Surrogate-model predictions

monoclinic HfO2, first-neighbour pair formed by substitutional Lu on the Hf site and one N atom in place of a host O atom | surrogate HSE06 | binding energy of the pair in charge state +1 0.68 eV
4H-SiC, single B atom replacing Si and the N interstitial side by side | surrogate HSE06 | binding energy associated with B_Si(-1) + N_i(0) → B_Si–N_i(-1) 1.17 eV
alpha-Al2O3, nearest-neighbor pair of substitutional Zn on the Al sublattice and substitutional B on the Al sublattice | ML-HSE06 | binding energy (positive if they attract) (B_Al(-2) + Zn_Al(-1) → B_Al–Zn_Al(-3)) -0.38 eV